Neural-network predictions for possibly hypothetical materials.

According to ML-r2SCAN, RaZn(CN2)2(010) in #61 (from the bulk band edges) has an ionization potential of 5.18 eV.

According to ML-r2SCAN, the (101) surface of MgCu2O3 in Pnma (from the bulk band edges) has an ionization potential of 4.67 eV.